Estimated by a model fitted to DFT

At the surrogate r²SCAN+rVV10 level, the YB6(111) (Pm-3m)/La(0001) (P6_3/mmc) interface shows a work of separation W_sep of 2.16 J/m2. According to surrogate r²SCAN+rVV10, the ZrC(100) (Fm-3m)/MoO2(100) (P4_2/mnm) interface has a work of separation W_sep of 1.22 J/m2. According to surrogate r²SCAN+rVV10, the GaN(11-20) (P6_3mc)/Na2O(110) (Fm-3m) interface has a work of separation W_sep of 1.07 J/m2. At the surrogate r²SCAN+rVV10 level, the Ti2O3(01-12) (R-3c)/HfGe2(001) (Cmcm) interface shows a work of separation W_sep of 1.57 J/m2. At the surrogate r²SCAN+rVV10 level, the Ta2C(0001) (P-3m1)/TiRu(100) (Pm-3m) interface shows a work of separation W_sep of 5.57 J/m2. According to surrogate r²SCAN+rVV10, the Al(100) (Fm-3m)/CsCl(110) (Pm-3m) interface (remark: this method failed a lab check: work of separation) has a work of separation W_sep of 0.29 J/m2. According to surrogate r²SCAN+rVV10, Fe(110) on top of Ti2N(110) (remark: this method has passed no lab check, and failed one on pairs that react) has a work of separation W_sep of 3.93 J/m2. According to surrogate r²SCAN+rVV10, P63/mmc Ti3AlC2(0001) on P21/c Pd7Se2(10-1) has a work of separation W_sep of 4.64 J/m2. At the surrogate r²SCAN+rVV10 level, the AlAs(111)A (F-43m)/La2O2Se(0001) (P-3m1) interface shows a work of separation W_sep of 1.85 J/m2. According to surrogate r²SCAN+rVV10, the SrGa4(112) (I4/mmm)/VN(100) (Fm-3m) interface has a work of separation W_sep of 1.01 J/m2. At the surrogate r²SCAN+rVV10 level, I4/m Ti5Te4(110) on P42/mnm CrO2(100) shows a work of separation W_sep of 1.78 J/m2. According to surrogate r²SCAN+rVV10, the ZrSi(001) (Cmcm)/HfIr3(100) (Pm-3m) interface has a work of separation W_sep of 5.3 J/m2. At the surrogate r²SCAN+rVV10 level, Zr(0001) on top of HfC(001) (remark: this method has passed no lab check, and failed one on pairs that react) shows a work of separation W_sep of 3.08 J/m2. At the surrogate r²SCAN+rVV10 level, the NbN(100) (Fm-3m)/ScB2(0001) (P6/mmm) interface shows a work of separation W_sep of 3.79 J/m2. At the surrogate r²SCAN+rVV10 level, the NdPt2(111) (Fd-3m)/GeO2(10-10) (P3_121) interface (remark: this method failed a lab check: work of separation) shows a work of separation W_sep of 3.76 J/m2. According to surrogate r²SCAN+rVV10, CuPd(110) on top of CaTiO3(100) (remark: this method failed a lab check: a work of adhesion's change between two substrates) has a work of separation W_sep of 1.09 J/m2.